KxAg1−xSbO3 (x = 0.5)/KNbO3 heterostructure, coherently strained to (001)-oriented K0.5Ag0.5NbO3 by an ML model of a dielectric-dependent hybrid + SOC (remark: this method failed a lab check) -> conduction band offset E_c(KNbO3) − E_c(K0.5Ag0.5SbO3) 1.43 eV
largely disordered AlLu deposited on a-Al2O3, interfacial oxygen 2 nm⁻² by ML-r2SCAN meta-GGA (remark: a learned potential made the glass; this method failed a lab check) -> EWF 3.23 eV
ordered Hg0.5Zn0.25Mg0.25S (I-4), vanadium dopant on a Zn site by ML-r2SCAN with HSE06 band edges (remark: further charges may be stable) -> charge-state transition level (+/0) referenced to the VBM 1.87 eV
amorphous Fe-P-Co-Si (13 at.% P, 7 at.% Co and 3 at.% Si, balance Fe) by ML-r2SCAN meta-GGA (remark: a learned potential made the glass) -> density 7.29 g cm⁻³
Ba3(P2S6)S (Pbcn) by ML-r2SCAN+rVV10, quasi-harmonic to first order -> mean linear thermal expansion coefficient at 300 K from r2SCAN 17.4 ×10⁻⁶ K⁻¹
GaN channel with an a-Sn0.8Gd0.2O1.9 dielectric by ML-r2SCAN with hybrid band edges (remark: a learned potential made the glass; this method failed a lab check) -> conduction band offset (CBO, barrier for electrons) -0.83 eV
K2Li2GeO4 (P-1) by ML-r2SCAN0 -> estimated electronic band gap 6.84 eV
SmNi2B2C (I4/mmm) by ML-r2SCAN meta-GGA -> Drude plasma frequency 4.75 eV
Zn7SeO14F20 (Ibam) by ML-r2SCAN+rVV10 -> CBM effective mass 9.8 m_e
In(101)–BaO-ended cubic perovskite-type BaSnO3(001) interface by ML-r2SCAN+rVV10 with HSE06 band edges -> Schottky barrier Φ_n -0.46 eV
Zn2SnO4(100) [spinel (110)] deposited on GaSb(110) by ML-r2SCAN+rVV10 with HSE06 band edges -> valence band offset E_v(Zn2SnO4) − E_v(GaSb) -2.63 eV
Cu2HgSnTe3S (Cm) by ML-r2SCAN+rVV10 (remark: without LO-TO splitting) -> highest optical phonon frequency at Γ 292 cm-1
In0.625Al0.0625Ga0.3125As0.8125Sb0.1875/ZnSe on GaAs(110) by ML-HSE06 + SOC (remark: this method failed a lab check) -> conduction band offset E_c(ZnSe) − E_c(In0.625Al0.0625Ga0.3125As0.8125Sb0.1875) 0.43 eV
Ag(110)/ML PbI2 junction by ML-r2SCAN+rVV10 with HSE06 band edges (remark: this method failed a lab check) -> Schottky barrier Φ_n -0.26 eV
bcc wolfram, dilute-limit Co incorporation by ML-r2SCAN meta-GGA -> enthalpy of dissolution of the solute from its elemental form 1.19 eV
amorphous SiYON (31.5 at.% Si, 6.9 at.% Y, 38.2 at.% O and 23.4 at.% N) by ML-HSE06 hybrid DFT (remark: a learned potential made the glass) -> estimated E_g including tail states 4.50 eV